Machine-learning estimates, not calculations

estimated r2SCAN predicts that Ca interstitial migration in germania in #136 (rutile, q=+2) has a migration barrier of 0.39 eV. estimated r2SCAN predicts that Mn interstitial migration in magnesia in #225 (rock-salt, q=+1) has a migration barrier of 0.38 eV. ML-HSE06 gives Fe interstitial migration in titania in #136 (rutile, q=+3) a migration barrier of 1.04 eV. surrogate r2SCAN predicts that the As–vacancy pair moving on the Rh sublattice in rhodium metal in #225 (fcc) has a migration barrier of 1.4 eV. estimated HSE06 predicts that Bi migration by the interstitial mechanism in Y2O3 in Ia-3 (bixbyite, charge +3) has a migration barrier of 1.73 eV. surrogate r2SCAN gives La migration by the interstitial mechanism in ZnTe in F-43m (zinc-blende, charge +3) a migration barrier of 1.25 eV. estimated r2SCAN gives the Fe–vacancy pair moving on the Ti sublattice in titanium in #194 (hcp) a migration barrier of 0.77 eV. estimated HSE06 gives the Se–vacancy pair moving on the O sublattice in hafnia in #29 (polar orthorhombic, q=+2) a migration barrier of 2 eV. ML-r2SCAN predicts that the Zr–vacancy pair moving on the Si sublattice in silicon carbide in #216 (3C, q=+1) has a migration barrier of 5.93 eV. surrogate r2SCAN predicts that Se interstitial migration in calcium fluoride in #225 (fluorite-type, q=-2) has a migration barrier of 1.19 eV. ML-r2SCAN predicts that Br migration by the interstitial mechanism in ZnSe in F-43m (zinc-blende, charge +1) has a migration barrier of 0.59 eV. ML-r2SCAN predicts that Sc migration by the vacancy mechanism in ZrN in Fm-3m (rock-salt, on Zr's site, paired with a vacancy of Zr) has a migration barrier of 3.67 eV.